Rough figures, taken from calculations and perturbed at random

Formula	Symmetry	System	Theory	Remark	Result
HfZrO4	-	diffusing S interstitials carrying total charge -2, ordered ferroelectric	approximate r2SCAN	In r2SCAN a form with the displaced host atom further from the guest, or the host further rearranged, lies up to 0.2 eV below the lowest compact form	diffusion barrier (within the (0 1 0) plane) 1.66 eV
α-quartz SiO2	P3221	single Si vacancy as a nearest neighbour of an extra H atom between lattice sites	approximate HSE06	v_Si–H_i(-1) may not be converged	transition level above valence band (-1/-2) 4.26 eV
silicon	-	nearest-neighbor pair of a nickel interstitial and antimony replacing a silicon atom	approximate HSE06	-	binding energy when E_F lies at the valence band's top 0.19 eV
2H-WSe2	-	vacant W site paired with a H interstitial	approximate HSE06	-	binding energy for v_W(0) + H_i(+1) → v_W–H_i(+1) 0.64 eV
α-quartz GeO2	P3121	nearest-neighbor pair of P at a Ge site and P at a Ge site	approximate HSE06	the host may rearrange around P_Ge–P_Ge(0); the host may rearrange around P_Ge(-1)	defect-pair binding energy for P_Ge(-1) + P_Ge(+1) → P_Ge–P_Ge(0) 1.32 eV
YF3	Pnma	B on interstitial sites with charge -1, orthorhombic, unpaired electrons: 2	approximate r2SCAN	In HSE06 the form with 0 unpaired electrons is 0.13 eV lower, and its own barrier is 1.29 eV	hopping barrier for long-range diffusion (within the (1 0 0) plane) 0.77 eV
θ-Al2O3	-	Ga_Al substitution next to a H atom at an interstitial site	approximate HSE06	-	binding energy (positive if they attract) (Ga_Al(0) + H_i(+1) → Ga_Al–H_i(+1)) -0.15 eV
wurtzite AlN	P63mc	Ca on the Al site paired with Ga in place of one Al atom	approximate HSE06	-	binding energy (positive if they attract) (Ca_Al(-1) + Ga_Al(0) → Ca_Al–Ga_Al(-1)) -0.54 eV
wurtzite GaN	-	complex of a single F atom replacing N and Si substituting for Ga at nearest-neighbour separation	approximate HSE06	-	binding energy for all-neutral constituents 0.25 eV
rhombohedral LaAlO3	-	O vacancy immediately neighbouring Hf substituting for Al	approximate HSE06	-	binding energy with pair and constituents neutral 0.35 eV
zinc-blende SiGe	F-43m	P on Si's site next to Sn on Ge's site, an ordered alloy	approximate HSE06	P_Si–Sn_Ge(+1) can rearrange into a lower defect; P_Si(+1) can rearrange into a lower defect; Sn_Ge(0) can rearrange into a lower defect	binding energy (positive if they attract) (between neutral defects) -0.12 eV
CaF2	-	Ag_i carrying total charge 0, fluorite-type, unpaired electrons: 1	approximate HSE06	-	rate-limiting migration barrier (in all three dimensions) 0.81 eV